ML estimates for real and hypothetical materials.

ML-r2SCAN run on CsBa3In3Al2O18 (211) surface (space group P23) finished: surface energy per unit area = 0.80 J m⁻²
ML-r2SCAN run on ordered MgTe0.5S0.5 (110) surface (space group Pnma) finished: surface energy per unit area = 0.42 J m⁻²
ML-r2SCAN run on MgZrRu2 (221) surface (space group Fm-3m) finished: surface energy per unit area = 2.11 J m⁻²
ML-r2SCAN run on CaHgZn2O4 (110) surface (space group I-42m) finished: surface energy per unit area = 0.75 J m⁻²
ML-r2SCAN run on GaTi4Se8 (space group F-43m), (100) surface finished: surface energy per unit area = 0.28 J m⁻²
ML-r2SCAN run on Mn4Mo2PtGa (112) surface (space group Imm2) finished: surface energy per unit area = 2.01 J m⁻²
ML-r2SCAN run on KNaLaSrIr6Ge6 (space group Pmm2), (111) surface finished: surface energy per unit area = 1.05 J m⁻²
ML-r2SCAN run on Y10Sc5Cu3Sb2 (0001) surface (space group P-6m2) finished: surface energy per unit area = 1.08 J m⁻²